Surrogate-model predictions

cubic LaMg (110)/tetragonal Zr$_{3}$Te (100) stack | surrogate r2SCAN+rVV10 | W$_{sep}$ 2.1 J/m^2
P63/mmc Mg(10-11) on Fd-3m LiZn(111) | surrogate r2SCAN+rVV10 | W$_{sep}$ 1.2 J/m^2
tetragonal Mo$_{5}$Si$_{3}$ (110)/β-Co (100) stack | surrogate r2SCAN+rVV10 | W$_{sep}$ 4.7 J/m^2
orthorhombic MoP$_{2}$ (111)/cubic LaCd (100) stack | surrogate r2SCAN+rVV10 | W$_{sep}$ 2.7 J/m^2
P6/mmm TiB2(0001) on P63/mmc V2AlC(0001) | surrogate r2SCAN+rVV10 | W$_{sep}$ 8.6 J/m^2
trigonal Ti$_{3}$O (0001)/B2 TmTl (111) stack | surrogate r2SCAN+rVV10 | W$_{sep}$ 3 J/m^2
hexagonal Ho (0001)/rhombohedral KLaO$_{2}$ (0001) stack | surrogate r2SCAN+rVV10 (remark: this method failed a lab check: work of separation) | W$_{sep}$ 0.6 J/m^2
Ir(001) on Al-ended V2AlC(0001) (211 MAX structure) | surrogate r2SCAN+rVV10 (remark: this method has passed no lab check, and failed one on pairs that react) | W$_{sep}$ 5.5 J/m^2
trigonal Ti$_{2}$O (01-11)/hexagonal Co (10-11) stack | surrogate r2SCAN+rVV10 | W$_{sep}$ 4.2 J/m^2
rhombohedral Ni$_{3}$C (10-14)/B1 LaBi (100) stack | surrogate r2SCAN+rVV10 | W$_{sep}$ 2.2 J/m^2
P63/mmc Cr2AlC(0001) on Fm-3m LiBr(110) | surrogate r2SCAN+rVV10 (remark: this method failed a lab check: work of separation) | W$_{sep}$ 0.8 J/m^2
hexagonal TaS$_{2}$ (0001)/tetragonal Cu$_{2}$CdSiTe$_{4}$ (110) stack | surrogate r2SCAN+rVV10 (remark: this method failed a lab check: work of separation) | W$_{sep}$ 0.4 J/m^2
orthorhombic LaGaO$_{3}$ (100)/cubic CsPbCl$_{3}$ (110) stack | surrogate r2SCAN+rVV10 | W$_{sep}$ 0.9 J/m^2
Im-3m Nb(100) on Cmcm V2B3(010) | surrogate r2SCAN+rVV10 | W$_{sep}$ 4.9 J/m^2
CsCl-type YAg (110)/rhombohedral Zr$_{3}$O (10-11) stack | surrogate r2SCAN+rVV10 | W$_{sep}$ 2.6 J/m^2
CsCl-type TbMg (100)/cubic TbHg (100) stack | surrogate r2SCAN+rVV10 | W$_{sep}$ 3.1 J/m^2
P-3m1 CaMg2Sb2(0001) on Pnma LaLuO3(001) | surrogate r2SCAN+rVV10 | W$_{sep}$ 1.2 J/m^2
tetragonal Pt$_{2}$Si (112)/orthorhombic PtSi (101) stack | surrogate r2SCAN+rVV10 | W$_{sep}$ 3 J/m^2
R-3m Pt2Te3(0001) on Pnnm PtGe2(010) | surrogate r2SCAN+rVV10 | W$_{sep}$ 0.8 J/m^2
Fm-3m AcH2(111) on Pmmm KAuO2(001) | surrogate r2SCAN+rVV10 (remark: this method failed a lab check: work of separation) | W$_{sep}$ 0.1 J/m^2
hexagonal WN (0001)/tetragonal KAlF$_{4}$ (102) stack | surrogate r2SCAN+rVV10 (remark: this method failed a lab check: work of separation) | W$_{sep}$ 0.6 J/m^2
fcc Cu (110)/hexagonal Co (10-10) stack | surrogate r2SCAN+rVV10 | W$_{sep}$ 3.2 J/m^2
hexagonal Sc$_{5}$Ge$_{3}$ (10-10)/orthorhombic LaInO$_{3}$ (100) stack | surrogate r2SCAN+rVV10 (remark: this method failed a lab check: work of separation) | W$_{sep}$ 3.3 J/m^2
P6/mmm LaZn5(11-21) on Cmmm Nb5B6(010) | surrogate r2SCAN+rVV10 | W$_{sep}$ 3.3 J/m^2